Machine-learning estimates, not calculations

## orthorhombic PdGe(011)/orthorhombic ZrGe(001)
ML-r²SCAN+rVV10 results
interfacial work of separation: 1.91 J/m^2

## monoclinic Sr$_2$Ru$_3$O$_{10}$(100)/hexagonal CuS(0001)
ML-r²SCAN+rVV10 results
interfacial work of separation: 0.98 J/m^2

## trigonal PtTe$_2$(0001)/cubic Co$_2$MnGe(111)
ML-r²SCAN+rVV10 results
interfacial work of separation: 2.32 J/m^2

## monoclinic Nb$_2$O$_5$(100)/hexagonal MoTe$_2$(0001)
ML-r²SCAN+rVV10 results
interfacial work of separation: 0.31 J/m^2